About these data: all values are estimated by a machine-learned model of the named method and are neither calculated nor measured. Some random noise has been added.

Note that the ML-DFT-r2SCAN interface segregation energy (lowest-energy interface site minus semiconductor bulk site) for an extra zirconium atom between lattice sites at the interface between Ni3Sb and Si(001) (remark: an idealized interface) is -2.3 eV.
Modelling C incorporated on the Se sublattice next to Cl in an interstitial position in 2H-WSe2 with ML-DFT-HSE06, one finds that the association energy (neutral defects, positive if bound) is 3.1 eV.
Q: What is the ML-DFT-r2SCAN relaxed work of adhesion for the interface between Sb(0001) and La2SiO5(100) containing fluorine impurities at 1.1e15 cm⁻² (remark: not checked against measurements)? A: 1.03 J/m².
Estimated interface segregation energy (lowest-energy interface site minus semiconductor bulk site) for a single germanium atom replacing Si where CoSi2 meets Si(111) (remark: an idealized interface) (ML-DFT-r2SCAN): 0.24 eV.
The value we adopt for the ML-r2SCAN+rVV10 relaxed work of separation (cost per unit area of detaching the film, with the impurity on the more favourable face) of NiAl(110) on NiSi(111) with oxygen at a coverage of 0.44 ML trapped beneath the film (remark: this method has passed no lab check, and failed one on pairs that react) is 1.83 J/m².
If you need the impurity-modified work of separation for the Sr(001)/LaScO3(100) interface with carbon at a coverage of 1/2 ML (remark: not checked against measurements), ML-DFT-r2SCAN gives about 0.8 J/m².
With the ML-DFT-r2SCAN functional, the relaxed work of adhesion for a layer of RuAl(110) on a substrate of W2C(111) with boron at an areal density of 12.9 nm^-2 sandwiched between them (remark: not checked against measurements) works out to 3.6 J/m².
For a system consisting of Al3Sc(111) deposited over an amount of chlorine equivalent to 0.12 ML on IrO2(110) (remark: not checked against measurements), the ML-DFT-r2SCAN relaxed separation work (lower of the values for leaving the impurity on the film or on the substrate) is about 2.9 J/m².
Note on a single copper adatom and an added carbon atom on top of the layer in adjacent positions in the ML MoSe2 lattice: neutral-pair binding energy with ML-DFT-HSE06 is 1.9 eV.
ML-DFT-HSE06 binding energy for neutral pair from neutral constituents (energy cost of separating the pair) for P on S's site next to interstitial Zr in 2H-WS2 (P63/mmc): 2.0 eV.
This section concerns the complex formed by Ta in an interstitial position and F at the O position in cuprite (dicopper oxide), whose E$_{bind}$ for neutral defects (isolated defects minus complex) in ML-DFT-HSE06 is 0.70 eV.
With ML-DFT-HSE06, the complex binding energy for neutral pair from neutral constituents (positive means attraction) for La on Si's site next to Zr on Ge's site in zinc-blende SiGe (F-43m, an ordered alloy) is 2.6 eV.
Within the ML-DFT-r2SCAN approximation, the work of separation (relaxed, with the impurity staying on whichever surface gives the lower energy) for the Sn(100)-on-β-gallia-type Al2O3(100) interface carrying 7.2 atoms of carbon per square nanometre (remark: not checked against measurements) takes the value 0.0 J/m².
Modelling tungsten at an interstitial site at the buried interface of amorphous Ta0.7Ga0.3O2.2-covered Si(001) (remark: an idealized interface; a learned potential made the glass) with ML-DFT-r2SCAN, one finds that the segregation energy (best interface site versus semiconductor bulk, negative values favour pile-up) is 0.0 eV.
The value we adopt for the ML-DFT-r2SCAN relaxed separation energy per unit area of Mo(110) deposited over 1.3e15 carbon atoms per square centimetre on Ni2Si(100) (remark: not checked against measurements) is 2.3 J/m².
In the case of the nickel interstitial attached to the dopant-decorated vacancy BeV in diamond-cubic Ge (remark: all defects neutral), the interstitial trapping energy from ML-DFT-HSE06 is 2.82 eV.
Next is the complex formed when the sulfur interstitial joins the Ga4V complex in silicon-I (remark: all defects neutral), where ML-DFT-HSE06 puts the stepwise interstitial binding energy at 6.2 eV.
Note on Ag(111) on MoO2(010) with 0.53 ML of chlorine trapped beneath the film (remark: not checked against measurements): relaxed work of separation (cost per unit area of detaching the film, with the impurity on the more favourable face) with ML-DFT-r2SCAN is 0.1 J/m².
